Estimates, from a fitted model

Each compound, then its ML-estimated lattice component of the thermal conductivity [W m⁻¹ K⁻¹]
Ce0.6825La0.2275Fe4N11.97: 9.4
Ca0.8Cd0.2Zn4Sb12: 1.16
Na0.0094Cs0.0006Bi2S3 (sodium cesium bismuth sulfide): 1.02
Bi3CrGeTe7: 0.59
Bi2GeO4: 1.08
Nb3VSe6: 3.97
CeSc0.81Ni0.09Sb (cerium scandium nickel antimonide): 3.11
RuGe0.22Sb2Te0.78: 1.42
CeSbV: 5.4
O10PbSm4TiTl2: 1.17
IrOSe: 19.7
RuMgP6: 10.1
MnIrGa6 (space group Im-3): 2.13
HgCuP (space group Pnma): 1.54
Bi2Cu0.0098Se3Tl0.0002: 0.97
TmP (thulium monophosphide) (space group Fm-3m): 13.3